Output of a DFT surrogate for possibly hypothetical materials.

compound & space group & case & theory & remark & result \\
\hline
Cs$_{2}$RbEr$_{3}$S$_{2}$O$_{4}$ & C2/m, no. 12 & cesium diffusing interstitially, ion charge: 1, path: the easiest & ML-r2SCAN+rVV10 on a learned potential's paths & - & activation barrier for hopping 0.16 eV \\
amorphous Si$_{0.07}$As$_{0.3}$Te$_{0.53}$Se$_{0.1}$ & - & - & ML-r2SCAN+D3 & a learned potential made the glass & predicted gap without tail states 1.13 eV \\
NaW$_{4}$O$_{8}$ & I4/m, no. 87 & - & ML-r²SCAN & - & formation enthalpy -1.99 eV per atom \\
GaAlBN3 & P21 & (102) surface & ML-r²SCAN & - & surface energy 1.70 J m⁻² \\
amorphous Si14As18Ga56S12 & - & - & ML-r2SCAN+rVV10 & a learned potential made the glass & mass density ρ$_{m}$ 4.69 g/cm^3 \\
interface between gallium(010) and ditantalum silicide (101) & - & - & ML-r2SCAN+rVV10 & this method failed a lab check & work of separation W$_{sep}$ 3.07 J m⁻² \\
amorphous Fe$_{0.53}$Co$_{0.34}$Cu$_{0.13}$ & - & - & ML-r²SCAN & a learned potential made the glass; the modulus is about 15% above a fully relaxed glass's & elastic modulus 148 GPa \\
Pd5RuAl2 & I4/mmm & - & ML-r²SCAN & - & predicted band gap 0.00 eV \\
BaIn$_{16}$Si$_{2}$As$_{18}$ & P4/mbm, no. 127 & - & ML-HSE & - & predicted band gap 0.00 eV \\
cubic zirconia(111) on a cubic copper tantalum selenide (100) substrate & - & - & ML-r2SCAN+rVV10 & this method failed a lab check & work of separation W$_{sep}$ 0.63 J m⁻² \\
Bi2ThO4I2 & I4/mmm & - & ML-r2SCAN+U and HSE06 & - & low-frequency dielectric constant 36.3 \\
RbNa$_{2}$MoO$_{4}$ & P2$_{1}$/m, no. 11 & - & ML-r2SCAN+U, with HSE06's ε∞ & - & low-frequency dielectric constant 8.1 \\
Nd(NO$_{3}$)$_{3}$·6H$_{2}$O & P$\bar{1}$, no. 2 & - & ML-r2SCAN+rVV10 & - & formation enthalpy -1.10 eV per atom \\
Ba$_{3}$Au$_{2}$As$_{4}$ & Pmn2$_{1}$, no. 31 & - & ML-r2SCAN+rVV10 & - & predicted band gap 0.00 eV \\
stack of two CoTeO$_{3}$(H$_{2}$O) monolayers & - & - & ML-r2SCAN+rVV10 & this method failed a lab check & ideal work of separation 0.456 J m⁻² \\
amorphous Nb$_{0.64}$Si$_{0.36}$O$_{2.32}$ & - & - & ML-r2SCAN with HSE06's shift & a learned potential made the glass; this method failed a lab check & predicted Tauc bandgap E$_{g}$ 4.40 eV \\
Mg$_{5}$Sc$_{6}$Ti$_{4}$Al$_{5}$ & Fm$\bar{3}$m, no. 225 & - & ML-r²SCAN & - & predicted band gap 0.00 eV \\
(001) YbBi$_{2}$O$_{4}$Cl surface & P4/mmm, no. 123 & from the bulk band edges & ML-HSE & - & E$_{vac}$ − E$_{VBM}$ 7.80 eV \\
Mo$_{2}$Nb$_{9}$S$_{6}$ & P$\bar{6}$2m, no. 189 & - & ML-r²SCAN & - & incompressibility 142 GPa \\
SnGe(TaO$_{4}$)$_{2}$ & P$\bar{1}$, no. 2 & at 300 K & ML-r²SCAN & - & lattice thermal conductivity κ$_{pure}$ of isotopically pure material 2.05 W/(m·K) \\
(10$\bar{1}$) KNa$_{2}$FeB$_{3}$N$_{5}$ surface & P$\bar{1}$, no. 2 & - & ML-RPBE & - & E$_{ads}$(H) from RPBE -0.21 eV \\
(201) Zn$_{2}$Pt$_{3}$O$_{8}$ surface & C2/m, no. 12 & from the bulk band edges & ML-HSE & - & E$_{vac}$ − E$_{VBM}$ 7.38 eV \\
β-Ga$_{2}$O$_{3}$/β-Al$_{0.25}$Ga$_{1.75}$O$_{3}$, pseudomorphic on β-AlIn$_{0.25}$Ga$_{0.75}$O$_{3}$($\bar{2}$01) & - & - & an ML model of a dielectric-dependent hybrid+SOC & this method failed a lab check & conduction-band edge of β-Al$_{0.25}$Ga$_{1.75}$O$_{3}$ above that of β-Ga$_{2}$O$_{3}$ 0.18 eV \\
Sr0.5Pb0.5ZrO3/LaGa0.5Y0.5O3 on PbHfO3(001) & - & - & an ML model of a dielectric-dependent hybrid+SOC & this method failed a lab check & conduction-band edge of LaGa$_{0.5}$Y$_{0.5}$O$_{3}$ above that of Sr$_{0.5}$Pb$_{0.5}$ZrO$_{3}$ 1.50 eV \\